Estimated by a model fitted to DFT

Crystal; Symmetry; Case; Functional; Remark; Result
WSe2; P63/mmc; phosphorus migration by the interstitial mechanism, bulk 2H, charge +1; ML-r2SCAN; -; energy barrier for diffusion (excluding formation) 1.13 eV
SiGe, ordered as zinc blende (the real alloy is random); -; N interstitial beside Sr substituting for Ge; ML-estimated HSE06; -; defect-pair binding energy for Sr_Ge(+1) + N_i(0) → Sr_Ge–N_i(+1) 1.26 eV
2H-MoS2; P63/mmc; nearest-neighbor pair of interstitial F and Be replacing a Mo atom; ML-HSE06; -; binding energy (positive if they attract) (Be_Mo(0) + F_i(-1) → Be_Mo–F_i(-1)) 0.79 eV
low quartz (SiO2); -; complex of the F_i defect and Be on the Si sublattice at nearest-neighbour separation; surrogate HSE06; shallow levels aren't counted; transition level above valence band (-2/-3) 4.76 eV
rutile SnO2; P42/mnm; Fe on Sn's site next to Ga on Sn's site; ML-estimated HSE06; -; E_B (neutral) 0.89 eV
4H-SiC; P63mc; single Li interstitial immediately neighbouring the Sn-on-C substitution; ML-estimated HSE06; -; energy gain upon Sn_C(0) + Li_i(-1) → Sn_C–Li_i(-1) 0.64 eV
θ-Al2O3; -; C_O bound to a nearest-neighbour O vacancy, q = +2; surrogate r2SCAN; -; migration barrier 2.67 eV
zinc-blende GaAs; -; Al_Ga-Ga_i complex; ML-estimated HSE06; -; binding energy (positive if they attract) (Al_Ga(0) + Ga_i(+1) → Al_Ga–Ga_i(+1)) 0.18 eV
tetragonal SrTiO3; I4/mcm; Si on Ti's site next to interstitial vanadium (V, which isn't a vacancy); ML-predicted HSE06; -; binding energy (positive if they attract) (Si_Ti(0) + vanadium_i(0) → Si_Ti–vanadium_i(0)) 0.19 eV
GaP; -; Br in interstitial configuration in the +3 charge state, zinc-blende; ML-predicted r2SCAN; -; migration barrier 1.69 eV
α-SnO; -; C on Sn's site next to Mo on Sn's site; ML-HSE06; -; binding energy (positive if they attract) (C_Sn(0) + Mo_Sn(0) → C_Sn–Mo_Sn(0)) 0.3 eV
hafnon, HfSiO4; -; complex of boron at a hafnium site and phosphorus on the hafnium site; estimated HSE06; -; stabilization energy of the pair in B_Hf(-1) + P_Hf(+1) → B_Hf–P_Hf(0) 0.97 eV